compound  symmetry  functional  vibrational Helmholtz free energy at 100 K [meV/atom]
Hf6Co7Al16  Fm-3m  ML-r²SCAN  42.3
tetragonal Ca₃CoPb₃O₈ (calcium cobalt lead oxide)  I4₁/a, No. 88  ML-r2SCAN+U  44.7